## C6H13YO3 (P-1)
ML-r²SCAN+rVV10 results
rigidity modulus: 8.7 GPa

## CaSb2O6 (P42/mnm)
ML-r2SCAN meta-GGA results
rigidity modulus: 85 GPa

## Cs₃SnPS₇ (P-1)
ML-r²SCAN+rVV10 results
rigidity modulus: 7.0 GPa

## NdMoGe (Pnma)
ML-DFT (PBEsol) results
rigidity modulus: 55 GPa

## Mn₃Si₆Mo₃C₃N₁₁ (P-4m2)
ML-r2SCAN meta-GGA results
rigidity modulus: 144 GPa

## YVSi₃HgPt₄ (P4mm)
ML-r2SCAN meta-GGA results
rigidity modulus: 44.6 GPa

## CoRuZnGe (F-43m)
ML-r2SCAN meta-GGA results
rigidity modulus: 84 GPa

## Na₂Lu₄Cu₄Se₉ (C2/m)
ML-r2SCAN meta-GGA results
rigidity modulus: 29.6 GPa

## Ba₂LaCu₆ (P6/mmm)
ML-r2SCAN meta-GGA results
rigidity modulus: 16.3 GPa

## PrGaH₆ (R-3m)
ML-r2SCAN meta-GGA results
rigidity modulus: 39.1 GPa

## MnCo2As2 (I4/mmm)
ML-r2SCAN meta-GGA results
rigidity modulus: 43.4 GPa

## Sr₂YTa₁₈Cu₂Rh (Fm-3m)
ML-r2SCAN meta-GGA results
rigidity modulus: 49 GPa